Estimated by a model fitted to DFT

Formula; Symmetry; System; Theory; Binding energy E_b (positive if bound) for E_F at the VBM [eV]
C; Fd-3m; B on C's site next to interstitial O; ML-predicted HSE06; 1.43